In place of calculations or measurements, all entries below give a machine-learned model's estimate of what the named method would yield. Some random noise has been added.

We consider substitutional Sn at an interface site in the Ta/Si (110) stack (remark: an idealized interface), for which the ML-r2SCAN minimum segregation energy (interface minus semiconductor interior, at the most favourable site) is -0.6 eV.
The predicted E<sub>b</sub> (neutral pair from neutral constituents, > 0 is attractive) for the Nb–N complex (NbZn–NSe) in cubic ZnSe, using ML-HSE06, is about 4.1 eV.
The table lists the ML-HSE06 binding energy of the complex (energy cost of separating the pair) for neutral pair from neutral constituents for the Ti_{i}-Sb_{Al} associate in alpha-aluminium oxide as about 1.9 eV.
As for the Ti<sub>i</sub>–Se<sub>O</sub> pair in InGaZnO<sub>4</sub> (P2/m, an ordered alloy), the E<sub>bind</sub> (neutral defects, positive means attraction) with ML-HSE06 comes out at -0.1 eV.
If you need the dopant segregation energy for an interstitial Co atom at the interface that SiGe (110) forms with HfSi (remark: an idealized interface), ML-r2SCAN gives about -3.1 eV.
For Si incorporated on the S sublattice complexed with Bi incorporated on the S sublattice in zinc-blende ZnS (F-43m, cubic), the binding energy for neutral pair from neutral constituents (isolated defects minus complex) expected from ML-HSE06 is 1.9 eV.
We report the ML-HSE06 attachment energy (one extra neutral interstitial joining a neutral cluster, positive if bound) for a cluster of four N substituted next to a vacancy in diamond cubic Si (Fd-3m) after capturing an extra Ag atom between lattice sites as 1.9 eV.
If you need the binding energy (positive if they attract) (between neutral defects) for a substitutional phosphorus dopant complexed with the chromium interstitial ($\mathrm{P_{Si}}$–$\mathrm{Cr_{i}}$) in Si-I, ML-HSE06 gives 0.3 eV.
Turning to a defect pair of substitutional antimony and an interstitial titanium atom in diamond cubic elemental silicon, the ML-HSE06 binding energy (positive if they attract) (between neutral defects) amounts to 0.34 eV.
In the ML-r2SCAN description of interstitial Ti at the junction of TaGe2 (CrSi2 type) and Si (110) (remark: an idealized interface), the minimum segregation energy (interface minus semiconductor interior, at the most favourable site) is -2.5 eV.
Density functional theory with ML-HSE06 puts the binding energy Eb for neutral defects (> 0 is attractive) for a zinc substitutional on beryllium adjacent to interstitial ruthenium in wurtzite beryllium monoxide (P63mc, hexagonal) at 1.2 eV.
According to ML-HSE06, the complex binding energy (energy cost of separating the pair) for neutral pair from neutral constituents for a nearest-neighbor Zr_i–Au_Sr pair in antiferrodistortive strontium titanate equals about 5.6 eV.
[ML-HSE06] The pair dissociation energy (energy needed to split the neutral pair into isolated neutral defects) for substitutional Re on the W site and a single Se vacancy side by side in ML WSe2 is about 0.8 eV.
Note on a defect pair of interstitial iron and phosphorus on the arsenic site in CuAu-I ordered In0.5Ga0.5As (No. 115, ordered mixed crystal): binding energy of the complex (positive if bound) for neutral pair from neutral constituents with ML-HSE06 is 0.76 eV.
Entry for Co (0001) deposited over 13.1 atoms of N per square nanometre on delafossite-type PdCoO2 (01-12) (remark: not checked against measurements): ML-r2SCAN relaxed separation work (lower of the values for leaving the impurity on the film or on the substrate) = about 1.89 J/m².
[ML-HSE06] The binding energy (separated minus paired, all defects neutral) for Bi at a site normally held by W and an empty S lattice site side by side in ML WS2 is 1.80 eV.
